Formula, Space group, Functional, B0 [GPa]
NdNiGe, C2/m, ML-DFT (r2SCAN), 90
cadmium iodide (CdI2), Cccm, ML-r²SCAN+rVV10, 16.6